Estimated by a model fitted to DFT

beta-Si3N4, (Ge_Si–C_i) defect complex | ML-predicted HSE (remark: shallow levels aren't counted) | (0/1-) CTL above the VBM 3.51 eV
zinc-blende InP (F-43m), Ba on In's site next to Sn on In's site | estimated HSE (remark: shallow levels aren't counted) | (1+/0) CTL below the CBM 1.26 eV
rhombohedral AlLaO3, (Li_Al–Ni_i) defect complex | ML-estimated HSE (remark: shallow levels aren't counted) | (0/1-) CTL above the VBM 2.69 eV
quartz (SiO2) (P3221), (Li_Si–P_Si) defect complex | ML-estimated HSE | pair binding energy (energy cost of separating the pair) for Li_Si^{1+} + P_Si^{1+} → (Li_Si–P_Si)^{2+} 0.08 eV
tetragonal ZrO2, interstitial vanadium diffusion, net charge +5 | ML-predicted HSE | migration barrier 2.5 eV
cubic GaP, (F_P–Zn_Ga) defect complex | surrogate HSE (remark: shallow levels aren't counted) | (1+/0) CTL below the CBM 0.81 eV
cassiterite (SnO2), (As_O–Be_Sn) defect complex | ML-estimated HSE (remark: shallow levels aren't counted) | (5+/3+) CTL above the VBM 0.84 eV
ferroelectric orthorhombic HfO2, (Sn_Hf–H_i) defect complex | ML-predicted HSE | pair binding energy (energy cost of separating the pair) for neutral defects 0.96 eV
zinc blende GaAs, As-vacancy-assisted migration of As-site Si, net charge 0 | ML-HSE | migration barrier 2.63 eV
C-type Y2O3, (Y_O–Fe_i) defect complex | surrogate HSE | pair binding energy (energy cost of separating the pair) for Y_O^{5+} + Fe_i^{2+} → (Y_O–Fe_i)^{7+} -1.71 eV
3C-SiC, (S_Si–Sn_C) defect complex | ML-estimated HSE (remark: shallow levels aren't counted) | (2+/1+) CTL above the VBM 1.6 eV
zinc blende SiGe (F-43m), defect pair of a Sn-for-Ge substitution and a vanadium-for-Ge substitution, atomically ordered alloy | surrogate HSE (remark: shallow levels aren't counted) | (1+/1-) CTL above the VBM 0.53 eV
cuprite Cu2O, interstitial Zn diffusion, doubly positive | ML-estimated HSE | migration barrier 0.33 eV
2H-WSe2 (P63/mmc), S on Se's site next to a vacancy of Se | surrogate HSE (remark: shallow levels aren't counted) | (0/1-) CTL above the VBM 1.08 eV
indium gallium zinc oxide (InGaZnO4) (P2/m), (Al_Zn–Hf_In) defect complex, atomically ordered alloy | surrogate HSE | pair binding energy (energy cost of separating the pair) for Al_Zn^{1+} + Hf_In^{1+} → (Al_Zn–Hf_In)^{2+} -0.19 eV
θ-Al2O3, (Be_Al–N_O) defect complex | surrogate HSE (remark: shallow levels aren't counted) | (1+/0) CTL above the VBM 1.58 eV
bixbyite Sc2O3, (F_O–Te_O) defect complex | ML-predicted HSE (remark: shallow levels aren't counted) | (5+/3+) CTL above the VBM 0.73 eV
diamond-cubic Si, interstitial N diffusion, net charge 0 | ML-estimated HSE | migration barrier 1.18 eV
hafnium zirconium oxide (HfZrO4) (Pc), (P_O–O_i) defect complex, atomically ordered alloy | ML-predicted HSE (remark: shallow levels aren't counted) | (1-/3-) CTL below the CBM 2.24 eV
wurtzite AlN (P63mc), (Mn_Al–Na_i) defect complex | ML-predicted HSE | pair binding energy (energy cost of separating the pair) for neutral defects 4.18 eV
zinc blende ZnS, interstitial W diffusion, singly positive | ML-predicted HSE | migration barrier 1.05 eV
hexagonal BN, (Be_B–Hf_B) defect complex | ML-HSE (remark: shallow levels aren't counted) | (0/1-) CTL above the VBM 4.89 eV
bixbyite In2O3, (I_O–Mn_i) defect complex | surrogate HSE | pair binding energy (energy cost of separating the pair) for Fermi energy at the conduction band edge 0.1 eV
2H-MoS2, (In_Mo–Re_Mo) defect complex | ML-HSE | pair binding energy (energy cost of separating the pair) for In_Mo^{2-} + Re_Mo^{1+} → (In_Mo–Re_Mo)^{1-} 0.86 eV